Surrogate-model predictions

{"formula": "Pm-3m TbZn(110) on P63/mmc Tm(0001)", "xc": "ML-predicted r2SCAN+rVV10", "work of separation [J/m²]": 2.4}
{"formula": "Pm-3m ZrRh3(111)/Fm-3m Co2FeAl(100) interface", "xc": "ML-predicted r2SCAN+rVV10", "work of separation [J/m²]": 4.23}
{"formula": "Fm-3m TiC(100) on P4132 Nb3Al2C(100)", "xc": "ML-predicted r2SCAN+rVV10", "work of separation [J/m²]": 3.35}
{"formula": "Fd-3m HfMo2(111)/Pm-3m YAg(111) interface", "xc": "ML-predicted r2SCAN+rVV10", "work of separation [J/m²]": 3.97}
{"formula": "P4/mmm FeNi(101)/Pnma TcP3(100) interface", "xc": "ML-predicted r2SCAN+rVV10", "remark": "this method failed a lab check: work of separation", "work of separation [J/m²]": 3.08}
{"formula": "C2/c Cu6Sn5(110)/I-42d AgGaS2(110) interface", "xc": "ML-predicted r2SCAN+rVV10", "remark": "this method failed a lab check: work of separation", "work of separation [J/m²]": 1.09}
{"formula": "Pm-3n Nb3Pt(100)/Fd-3m C(110) interface", "xc": "ML-predicted r2SCAN+rVV10", "remark": "this method failed a lab check: work of separation", "work of separation [J/m²]": 4.91}
{"formula": "Fm-3m NbN(100)/P6_3mc PbI2(0001) [4H polytype] interface", "xc": "ML-predicted r2SCAN+rVV10", "remark": "this method failed a lab check: work of separation", "work of separation [J/m²]": 0.44}
{"formula": "Pm-3m YPt3(111)/P-3m1 Co2AlSi2(0001) interface", "xc": "ML-predicted r2SCAN+rVV10", "work of separation [J/m²]": 3.31}
{"formula": "P6_3/mmc MnSb(10-10)/I-42d CuInS2(101) interface", "xc": "ML-predicted r2SCAN+rVV10", "remark": "this method failed a lab check: work of separation", "work of separation [J/m²]": 1.01}
{"formula": "Im-3m Ir3Ge7(110)/Fm-3m Ni(110) interface", "xc": "ML-predicted r2SCAN+rVV10", "work of separation [J/m²]": 3.59}
{"formula": "Imm2 Cu2GeTe3(010)/P2_1/c TlAsS2(001) interface", "xc": "ML-predicted r2SCAN+rVV10", "remark": "this method failed a lab check: work of separation", "work of separation [J/m²]": 0.33}